Pt(111) (Fm-3m) contact to BiGaO3(001) (Pcca) | ML-r²SCAN+rVV10 with HSE06 band edges (remark: this method failed a lab check) | electron barrier: 1.29 eV
CrB(021) (Cmcm) contact to InGaAs2(100) (P-4m2) [zincblende (110)], lattice match 2 | ML-r²SCAN+rVV10 with HSE06 band edges (remark: this method failed a lab check) | electron barrier: -0.11 eV
P-3m1 PtSe2(0001) on R-3m KLaO2(10-14) | ML-r²SCAN+rVV10 with HSE06 band edges (remark: this method failed a lab check) | electron barrier: 4.10 eV
Pt(110) (Fm-3m) contact to FeS2(100) (Pa-3) | ML-r²SCAN+rVV10 with HSE06 band edges (remark: this method failed a lab check) | electron barrier: 0.59 eV
TiAlN2(001) (P4/mmm) [rock salt (100)] contact to MgF2(100) (P4_2/mnm) | ML-r²SCAN+rVV10 with HSE06 band edges (remark: this method failed a lab check) | electron barrier: 1.51 eV
Ru(0001) (P6_3/mmc) contact to CoCr2O4(110) (Fd-3m) | ML-r²SCAN+rVV10 with HSE06 band edges (remark: this method failed a lab check) | electron barrier: 1.94 eV
CuS2(100) (Pa-3) contact to B6O(10-11) (R-3m) | ML-r²SCAN+rVV10 with HSE06 band edges (remark: this method failed a lab check) | electron barrier: 1.56 eV
BaNbO3(100) (Pm-3m) contact to TlBr(110) (Pm-3m), lattice match 3 | ML-r²SCAN+rVV10 with HSE06 band edges (remark: this method failed a lab check) | electron barrier: -0.57 eV
WN(10-12) (P-6m2) contact to CaGe2O5(10-1) (P-1), lattice match 2 | ML-r²SCAN+rVV10 with HSE06 band edges (remark: this method failed a lab check) | electron barrier: 1.19 eV
NbRu(101) (P4/mmm) contact to HfZrO4(001) (P2_1) [ferroelectric hafnia (100)] | ML-r²SCAN+rVV10 with HSE06 band edges (remark: this method failed a lab check) | electron barrier: 1.38 eV
Tm(0001) (P6_3/mmc) contact to PtS2(0001) (P-3m1) | ML-r²SCAN+rVV10 with HSE06 band edges (remark: this method failed a lab check; 4f levels left out) | electron barrier: 0.74 eV
TiAl3(001) (I4/mmm) contact to La2SiO5(100) (P2_1/c) | ML-r²SCAN+rVV10 with HSE06 band edges (remark: this method failed a lab check) | electron barrier: 1.73 eV
TiAl(101) (P4/mmm) contact to ZnS(110) (F-43m) | ML-r²SCAN+rVV10 with HSE06 band edges (remark: this method failed a lab check) | electron barrier: 0.89 eV
V3Sb(110) (Pm-3n) contact to Nd2O2Se(0001) (P-3m1) | ML-r²SCAN+rVV10 with HSE06 band edges (remark: this method failed a lab check; 4f levels left out) | electron barrier: 0.70 eV
Al(100) (Fm-3m) contact to KYS2(10-14) (R-3m) | ML-r²SCAN+rVV10 with HSE06 band edges (remark: this method failed a lab check) | electron barrier: 0.89 eV
P-3m1 PdTe2(0001) on P21/c La2SiO5(10-1) | ML-r²SCAN+rVV10 with HSE06 band edges (remark: this method failed a lab check) | electron barrier: 3.82 eV